compound & method & valence-band edge of CaHCl above that of Ba$_{2}$SnO$_{4}$ [eV] \\
\hline
tetragonal CaHCl (001) on tetragonal Ba$_{2}$SnO$_{4}$ (001) & ML-r2SCAN+rVV10 with HSE06 band edges & -2.45 \\